Surrogate-model predictions

sapphire (Al2O3), pair made of a F-for-O substitution and N in an interstitial position by ML-estimated HSE06 => binding energy of the complex for F_{O}^+ + N_{i}^0 ⇌ (F_{O}–N_{i})^+ (energy cost of separating the pair) 0.3 eV